{"compound": "amorphous 57.1HfO₂-27.1La₂O₃-15.7P₂O₅ (mol%)", "method": "ML-r2SCAN with HSE06's shift", "remark": "a learned potential made the glass; this method failed a lab check", "predicted Tauc gap [eV]": 5.83}
{"compound": "amorphous 60.4Al₂O₃-14.4Ta₂O₅-19.8ZrO₂-5.4Sc₂O₃ (mol%)", "method": "ML-r2SCAN with HSE06's shift", "remark": "a learned potential made the glass; this method failed a lab check", "predicted Tauc gap [eV]": 5.15}
{"compound": "amorphous 63.4SiO₂-22B₂O₃-14.6ZrO₂ (mol%)", "method": "ML-r2SCAN with HSE06's shift", "remark": "a learned potential made the glass; this method failed a lab check", "predicted Tauc gap [eV]": 6.19}
{"compound": "a-Al₀.₄₆Si₀.₄₄Hf₀.₁O₁.₀₇₇N₀.₄₆₂", "method": "ML-r2SCAN with HSE06's shift", "remark": "a learned potential made the glass; this method failed a lab check", "predicted Tauc gap [eV]": 4.78}
{"compound": "a-Ge₁₈Se₇₆Te₆", "method": "ML-r2SCAN with HSE06's shift", "remark": "a learned potential made the glass; this method failed a lab check", "predicted Tauc gap [eV]": 1.55}
{"compound": "amorphous Si45Ge42Sr13 oxide", "method": "ML-r2SCAN with HSE06's shift", "remark": "a learned potential made the glass; this method failed a lab check", "predicted Tauc gap [eV]": 5.28}
{"compound": "amorphous Ga21S53Se26", "method": "ML-r2SCAN with HSE06's shift", "remark": "a learned potential made the glass; this method failed a lab check", "predicted Tauc gap [eV]": 1.57}
{"compound": "a-As₆₁Te₂₂Ge₁₇", "method": "ML-r2SCAN with HSE06's shift", "remark": "a learned potential made the glass; this method failed a lab check", "predicted Tauc gap [eV]": 0.66}